Machine-learning estimates, not calculations

With ML-HSE06, we obtain for the nearest-neighbour configuration of a single F interstitial and the Be-on-Hf substitution in monoclinic HfO2 in P21/c a binding energy for E_F pinned at the host's own trapped hole's level of -0.35 eV.

Calculations on the Zn_C-V_C pair, q = +2 in SiC (3C) with estimated HSE06 yield a migration energy of 5.37 eV.